Estimates only: a machine-learned model predicted what each named method would give, and no value below is a calculation or measurement. Some random noise has been added.

The surrogate HSE06 data give the binding energy (drop in energy from two distant neutral defects to one neutral pair) for a single As atom replacing Ga as a nearest neighbour of an interstitial Mn atom in β-Ga2O3 as 1.0 eV.
Note that the surrogate HSE06 pairwise binding energy for Pd at a site normally held by Cu with the Cu monovacancy as its nearest neighbour in Cu2O (remark: all defects neutral) is 1.9 eV.
Surrogate HSE06 pairwise binding energy for a complex of the N_i defect and the Ag_i defect at nearest-neighbour separation in MgO (remark: all defects neutral): about 5.25 eV.
The surrogate HSE06 prediction for the pair stabilization energy (energy saved by combining two neutral defects into a neutral complex) of the Re-on-Ce substitution immediately neighbouring the Si-on-O substitution in CeO2 is 3.0 eV.
With surrogate HSE06, the defect-pair binding energy for a vacant Mg site next to Se substituting for O in rock-salt MgO (remark: all defects neutral) is about 1.13 eV.
